# Properties predicted by machine learning

Zr2WOs3 (#166) by ML-DFT-r2SCAN -> largest intraband plasma frequency 3.9 eV
Y8As3TeS4 (#166) by ML-r²SCAN+rVV10 -> largest intraband plasma frequency 4.1 eV
Zr4TiTe2 (I4/mcm) by ML-DFT-r2SCAN -> largest intraband plasma frequency 2.6 eV
Pr2PdP2O (C2/m) by ML-DFT-r2SCAN -> largest intraband plasma frequency 2.6 eV
Ba2Pd7ZnP3 (I-4m2) by ML-DFT-r2SCAN -> largest intraband plasma frequency 4.0 eV
Cr2TaTe6 (#12) by ML-r²SCAN+rVV10 -> largest intraband plasma frequency 2.9 eV
Ca2Pt2Sb (#71) by ML-DFT-r2SCAN -> largest intraband plasma frequency 6.4 eV
LaRh6SiAs3 (P-6m2) by ML-DFT-r2SCAN -> largest intraband plasma frequency 3.3 eV
Ti2RhPt5 (#55) by ML-DFT-r2SCAN -> largest intraband plasma frequency 3.5 eV
Ta2CoCuAl4 (#187) by ML-DFT-r2SCAN -> largest intraband plasma frequency 2.7 eV
ScAu4Zn5 (#123) by ML-DFT-r2SCAN -> largest intraband plasma frequency 6.7 eV
CaBaRhAu (#5) by ML-DFT-r2SCAN -> largest intraband plasma frequency 2.3 eV
Mg3In12Sn (#123) by ML-DFT-r2SCAN -> largest intraband plasma frequency 7.4 eV
ScAg7Al4 (#164) by ML-DFT-r2SCAN -> largest intraband plasma frequency 5.6 eV
Sr4CdGaNi2O12 (#2) by ML-r²SCAN+U -> largest intraband plasma frequency 1.6 eV
IrAgIn4 (#123) by ML-DFT-r2SCAN -> largest intraband plasma frequency 6.7 eV
Sr2Ag2Pb (C2/c) by ML-DFT-r2SCAN -> largest intraband plasma frequency 2.0 eV
ScTiB (#164) by ML-DFT-r2SCAN -> largest intraband plasma frequency 3.0 eV
CaLa6Ir5Pt (#59) by ML-DFT-r2SCAN -> largest intraband plasma frequency 3.2 eV
PdNi2 (#141) by ML-DFT-r2SCAN -> largest intraband plasma frequency 6.2 eV
BaNi2Sb2 (C2/m) by ML-DFT-r2SCAN -> largest intraband plasma frequency 4.3 eV
Hf6Ge (C2/m) by ML-DFT-r2SCAN -> largest intraband plasma frequency 2.9 eV
Ba3Rh7P2 (R-3m) by ML-DFT-r2SCAN -> largest intraband plasma frequency 3.6 eV
V4Cr2Si3N3 (#15) by ML-DFT-r2SCAN -> largest intraband plasma frequency 2.6 eV